Machine-learning estimates, not calculations

Compound & Method & Remark & Work of separation [J/m²] \\
\hline
orthorhombic BaCl2 (100) with a hexagonal Co (10-11) overlayer & ML-predicted r²SCAN+rVV10 & this method failed a lab check: work of separation & 0.76 \\
orthorhombic BaBr2 (101) with an orthorhombic MoP2 (010) overlayer & ML-predicted r²SCAN+rVV10 & this method failed a lab check: work of separation & 0.41 \\
tetragonal FeGa3 (101) with a cubic Ti2C (110) overlayer & ML-predicted r²SCAN+rVV10 & this method failed a lab check: work of separation & 4.36 \\
hexagonal VP (10-10) with a tetragonal CuAl2 (101) overlayer & ML-predicted r²SCAN+rVV10 & - & 2.12 \\
cubic ScAl3 (100) with a cubic Cu (111) overlayer & ML-predicted r²SCAN+rVV10 & - & 3.15 \\
cubic NaBr (100) with a hexagonal Cr2AlC (0001) overlayer & ML-predicted r²SCAN+rVV10 & this method failed a lab check: work of separation & 0.55 \\
Cmcm ZrGe2(010) on I41/a BaMoO4(112) & ML-predicted r²SCAN+rVV10 & this method failed a lab check: work of separation & 1.41 \\
cubic V3Sb (100) with a cubic TiW (100) [bcc (100)] overlayer & ML-predicted r²SCAN+rVV10 & - & 4.18 \\
Pm-3m ScPt(111) on I4/m Ga2Te5(101) & ML-predicted r²SCAN+rVV10 & this method failed a lab check: work of separation & 2.06 \\
Sr (111) on top of calcium hexaboride-structured LaB6 (111) & ML-predicted r²SCAN+rVV10 & this method has passed no lab check, and failed one on pairs that react & 1.38 \\
cubic CuAu3 (111) with a cubic Ca (111) overlayer & ML-predicted r²SCAN+rVV10 & - & 2.63 \\
cubic Pd3Sn (111) with a hexagonal WC (10-10) overlayer & ML-predicted r²SCAN+rVV10 & - & 3.05 \\